README: all listed values are machine-learned estimates of what the stated method would give and should not be cited as calculations or measurements. Some random noise has been added.

For the Be$_\text{Ge}$-Au$_\text{i}$ complex in zinc-blende Si$_{0.5}$Ge$_{0.5}$ (ordered alloy), the ML-predicted HSE06 binding energy of the complex (neutral defects, positive if bound) is 1.64 eV.
For a system consisting of interstitial vanadium adjacent to Na at a substitutional site in elemental silicon, the ML-predicted HSE06 complex binding energy (neutral pair from neutral constituents, positive means attraction) is 2.9 eV.
ML-predicted HSE06 predicts the pair binding energy (neutral defects, positive = bound) for the La_Si-O_Si associate in diamond cubic Si to be 4.0 eV.
The ML-predicted HSE06 value of the binding energy of the complex (neutral pair from neutral constituents, isolated defects minus complex) for a substitutional calcium impurity at the silicon site paired with a substitutional carbon impurity at the silicon site (CaSi–CSi) in zinc blende Si0.5Ge0.5 (an ordered alloy) is about 0.4 eV.
When a vacancy with one In and one Ga on neighbouring lattice sites in α-Ge is treated with ML-predicted HSE06, the full dissociation energy (cost of separating the cluster into a vacancy and individual dopants, all neutral) is 1.6 eV.
